Estimates from a network trained on simulations for materials that may not exist:

Task: estimate the ML-r²SCAN shifted to the HSE06 gap result for F24K8Na7Rb [P4_2/m, no. 84].
Answer: birefringence at 589 nm 0.064

Q: What does ML-r²SCAN+rVV10 shifted to the HSE06 gap give for C16S30Ge2 [P-1]?
A: The birefringence at 589 nm is 0.52.

Task: estimate the ML-r²SCAN+U shifted to the HSE06 gap result for H7US6 [R3].
Answer: birefringence at 589 nm 0.134

Task: estimate the ML-r²SCAN+rVV10 shifted to the HSE06 gap result for Cs5Hg3InRb2Te6 [P6_3, no. 173].
Answer: birefringence at 589 nm 0.28

Q: What does ML-r²SCAN+rVV10 shifted to the HSE06 gap give for BrILiRb [Cmcm, no. 63]?
A: The birefringence at 589 nm is 0.0119.

Q: What does ML-r²SCAN+rVV10 shifted to the HSE06 gap give for Ac2In2S4Te [P-6m2, no. 187]?
A: The birefringence at 589 nm is 0.149.

Q: What does ML-r²SCAN+U shifted to the HSE06 gap give for Cr3MnO24Sb6 [P1, no. 1]?
A: The birefringence at 589 nm is 0.173.

Q: What does ML-r²SCAN shifted to the HSE06 gap give for IrLaO6Tc [P-1, no. 2]?
A: The birefringence at 589 nm is 1.05.